crystal & symmetry & theory & valence-band separation E_v1 − E_v2 [eV] \\
\hline
monoclinic Rb2Nb2V2O11 & #8 & ML-r²SCAN & 0.029 \\
triclinic C14Ag11DyN2O11 & #2 & ML-r2SCAN+rVV10 & 0.051 \\